Learned estimates of DFT results for materials that may not exist (not first-principles results):

Compound & Theory & Remark & Electron barrier [eV] \\
\hline
amorphous Si2Y2O7/1L MoS2 & ML-r²SCAN with hybrid band edges & a learned potential made the glass; this method failed a lab check & 3.02 \\